Surrogate-model predictions for known or invented materials:

With ML-DFT-r2SCAN, we obtain for PbIn(BF4)F2 (space group P1) an average electron effective mass of 0.93 m_0. Calculations on the (2 0 -1) facet of La4B2N5 (space group C2/m) with ML-DFT-r2SCAN yield a surface energy γ of 1.16 J/m2. Calculations on the (121) surface of Mg2HfS4 (space group Pnma) (from the bulk band edges) with ML-DFT-HSE06 yield a valence band maximum below the vacuum level of 7.04 eV. With ML-DFT-r2SCAN, we obtain for the (0 1 0) facet of Li4Sn4Te2Se3O (space group Cc) (from the bulk band edges) a valence band maximum below the vacuum level of 4.73 eV. Calculations on the GaSb (110)/Zr2Ni interface with ML-DFT-r2SCAN yield an interfacial energy per unit area (γ_int) of -0.11 J/m2. Calculations on a solid solution of nitrogen in palladium at a temperature of 900 K with ML-DFT-r2SCAN yield a ΔG_seg at grain boundaries of -0.31 eV. With ML-r2SCAN+rVV10 with HSE06 band edges, we obtain for the Tl (10-10)/monolayer HfSe2 contact (remark: this method failed a lab check) an n-type Schottky barrier height of 0.18 eV. With ML-DFT-r2SCAN, we obtain for Zn2Fe2Tc2O9 (space group P-3c1) a G of 71 GPa.